Output of a DFT surrogate for materials that may not exist (not first-principles results)

Compound; Space group; Theory; E_f [eV atom⁻¹]
monoclinic RaSrAl2Cd2O7; C2/m, #12; ML-r2SCAN; -2.58
tetragonal C6H2Br2ClF; P4_2mc, #105; ML-r²SCAN+rVV10; -0.10
hexagonal K3Li2Au3N3; P-62m, #189; ML-r2SCAN; -0.22
C11K18N2O3S2; P-1; ML-r²SCAN+rVV10; -0.57
rhombohedral Zn3Sc2Se6; R3, #146; ML-r2SCAN; -1.28
cubic Fr2RbScCl6; Fm-3m, #225; ML-r²SCAN+rVV10; -2.45
hexagonal octalithium silicate; P6_3cm, #185; ML-r²SCANh; -2.36
tetragonal Sr4LaBiS4; I4/m, #87; ML-r2SCAN; -2.19
monoclinic Sr2Zr7VNi7Br48; C2/c, #15; ML-r²SCAN+rVV10; -1.34
triclinic ScInTeS3O3; P-1, #2; ML-HSE06; -1.45
HfTe2O6; P42/mnm; ML-r2SCAN; -1.86
orthorhombic Gd7CuNi3AsO24; Cmme, #67; ML-r²SCAN+U; -2.32
orthorhombic Hf2F6O2Se; Cmcm, #63; ML-r²SCAN+rVV10; -3.30
monoclinic CdSb2; P2_1/c, #14; ML-r²SCANh; -0.08
orthorhombic K2Er2B2SeO10; Pnma, #62; ML-r2SCAN; -2.54
tetragonal BaIrGe; P4/nmm, #129; ML-r2SCAN; -0.67